# Approximate values from a learned model for possibly hypothetical materials

- NaSbO3/AgSbO3 interface, strained to LaAl0.5Ga0.5O3 (001): an ML model of a dielectric-dependent hybrid + SOC (remark: this method failed a lab check) E_c(AgSbO3) - E_c(NaSbO3) -1.14 eV
- AuLaBaTeSe2 (Cmcm, orthorhombic), N at the Te position: ML-HSE06 hybrid DFT (remark: further charges may be stable) acceptor ionization energy (0/1-) 0.07 eV